## Cs3AgBr2 (space group Amm2)
ML-r2SCAN+rVV10, without spin-orbit coupling, averaged at 300 K, over all directions results
direction-averaged hole mass: 1.11 m_e

## Be6Sb2Te4Se (space group Cccm)
ML-r2SCAN+rVV10 results
effective mass of a hole (m*h): 0.37 m_e

## ordered Ba1.6Ca2.4Pa2O9 (space group P3m1)
ML-r2SCAN results
effective mass of a hole (m*h): 6.9 m_e

## Sr8Ta2Co3O17 (space group P21/m)
ML-r2SCAN results
effective mass of a hole (m*h): 2.97 m_e

## Ca3Fe2HfO8 (space group P-3m1)
ML-r2SCAN+U results
effective mass of a hole (m*h): 5.0 m_e

## KNaZn3O4 (space group Cm)
ML-r2SCAN results
effective mass of a hole (m*h): 2.66 m_e

## C14I10ClP (space group P21)
ML-r2SCAN+rVV10 results
effective mass of a hole (m*h): 3.3 m_e

## C11H12O4 (space group Cc)
ML-r2SCAN+rVV10 results
effective mass of a hole (m*h): 9.6 m_e

## Na2CaBiH (space group P4/mmm)
ML-r2SCAN results
effective mass of a hole (m*h): 0.314 m_e

## Co2IO6 (space group P2/m)
ML-r2SCAN+U results
effective mass of a hole (m*h): 6.0 m_e

## Bi4As8O17 (space group Pc)
ML-r2SCAN+rVV10 results
effective mass of a hole (m*h): 4.1 m_e

## KScTeSe (space group P-6c2)
ML-r2SCAN+rVV10 results
effective mass of a hole (m*h): 0.51 m_e